Machine-learning estimates, not calculations

With ML-estimated HSE06 hybrid DFT, we obtain for a Ca-on-Ce substitution neighboring Fe in an interstitial position in cubic CeO<sub>2</sub> an E<sub>b</sub> (Ca<sub>Ce</sub>′′ + Fe<sub>i</sub><sup>•••</sup> → (Ca<sub>Ce</sub>-Fe<sub>i</sub>)<sup>•</sup>, positive if bound) of 1.57 eV. Calculations on a Mn-on-Ga substitution neighboring C in an interstitial position in wurtzite GaN with ML-estimated HSE06 hybrid DFT yield an E<sub>b</sub> (Mn<sub>Ga</sub><sup>×</sup> + C<sub>i</sub><sup>••</sup> → (Mn<sub>Ga</sub>-C<sub>i</sub>)<sup>••</sup>, positive if bound) of 0.84 eV. With ML-HSE06 hybrid DFT, we obtain for an In-on-Ga substitution neighboring a Si-on-As substitution in cubic GaAs an E<sub>b</sub> (E<sub>F</sub> = E<sub>v</sub> + E<sub>g</sub>/2, positive if bound) of -0.04 eV. With surrogate HSE06 hybrid DFT, we obtain for a Lu-on-Hf substitution neighboring a Hf vacancy defect in monoclinic HfO<sub>2</sub> (space group P2<sub>1</sub>/c) an E<sub>b</sub> (Lu<sub>Hf</sub>′ + Vac<sub>Hf</sub><sup>•</sup> → (Lu<sub>Hf</sub>-Vac<sub>Hf</sub>)<sup>×</sup>, positive if bound) of 0.6 eV. With surrogate HSE06 hybrid DFT, we obtain for Al on C's site next to B on Si's site in 4H-SiC (space group P63mc) an E<sub>b</sub> (Al<sub>C</sub>′ + B<sub>Si</sub>′ → (Al<sub>C</sub>-B<sub>Si</sub>)′′, positive if bound) of 0.12 eV. Calculations on a Be-on-In substitution neighboring a N-on-O substitution in cubic In<sub>2</sub>O<sub>3</sub> with ML-estimated HSE06 hybrid DFT yield an E<sub>b</sub> (n-type limit, E<sub>F</sub> = E<sub>c</sub>, positive if bound) of -0.41 eV. Calculations on a substitutional As dopant neighboring a substitutional Re dopant in diamond cubic Si (space group Fd-3m) with ML-estimated HSE06 hybrid DFT yield an E<sub>b</sub> (neutral pair from neutral constituents, positive if bound) of 0.68 eV. Calculations on interstitial Cl next to interstitial Cr in C (space group Fd-3m) with estimated HSE06 hybrid DFT yield an E<sub>b</sub> (Cl<sub>i</sub><sup>×</sup> + Cr<sub>i</sub><sup>•</sup> → (Cl<sub>i</sub>-Cr<sub>i</sub>)<sup>•</sup>, positive if bound) of 2.63 eV. Calculations on an Al vacancy defect neighboring Fe in an interstitial position in theta-Al<sub>2</sub>O<sub>3</sub> with estimated HSE06 hybrid DFT yield an E<sub>b</sub> (Vac<sub>Al</sub>′′ + Fe<sub>i</sub><sup>•</sup> → (Vac<sub>Al</sub>-Fe<sub>i</sub>)′, positive if bound) of 4.12 eV. With estimated HSE06 hybrid DFT, we obtain for a Fe-on-Mo substitution neighboring C in an interstitial position in 2H-MoS<sub>2</sub> (space group P6<sub>3</sub>/mmc) an E<sub>b</sub> (Fe<sub>Mo</sub><sup>×</sup> + C<sub>i</sub><sup>•</sup> → (Fe<sub>Mo</sub>-C<sub>i</sub>)<sup>•</sup>, positive if bound) of 0.33 eV. Calculations on an Al-on-Si substitution neighboring Be in an interstitial position in alpha-quartz SiO<sub>2</sub> with ML-predicted HSE06 hybrid DFT yield an E<sub>b</sub> (E<sub>F</sub> = E<sub>v</sub> + E<sub>g</sub>/2, positive if bound) of 2.89 eV. Calculations on a Ga-on-N substitution neighboring an O-on-N substitution in h-BN (space group P6<sub>3</sub>/mmc) with surrogate HSE06 hybrid DFT yield an E<sub>b</sub> (Ga<sub>N</sub>′′ + O<sub>N</sub><sup>•</sup> → (Ga<sub>N</sub>-O<sub>N</sub>)′, positive if bound) of 2.57 eV. Calculations on Ge on Zr's site next to Y on Hf's site in HfZrO4 (space group Pc) (an ordered alloy) with surrogate HSE06 hybrid DFT yield an E<sub>b</sub> (Ge<sub>Zr</sub>′′ + Y<sub>Hf</sub>′ → (Ge<sub>Zr</sub>-Y<sub>Hf</sub>)′′′, positive if bound) of -0.15 eV. With estimated HSE06 hybrid DFT, we obtain for Li in an interstitial position neighboring N in an interstitial position in monoclinic ZrO<sub>2</sub> an E<sub>b</sub> (Li<sub>i</sub><sup>•</sup> + N<sub>i</sub><sup>•</sup> → (Li<sub>i</sub>-N<sub>i</sub>)<sup>••</sup>, positive if bound) of 0.11 eV. With ML-HSE06 hybrid DFT, we obtain for a C-on-O substitution neighboring a Ga-on-Zn substitution in wurtzite ZnO an E<sub>b</sub> (C<sub>O</sub><sup>×</sup> + Ga<sub>Zn</sub><sup>•</sup> → (C<sub>O</sub>-Ga<sub>Zn</sub>)<sup>•</sup>, positive if bound) of 0.18 eV. With surrogate HSE06 hybrid DFT, we obtain for a W-on-Ti substitution neighboring a Ti vacancy defect in anatase (TiO<sub>2</sub>) an E<sub>b</sub> (neutral pair from neutral constituents, positive if bound) of 3.51 eV.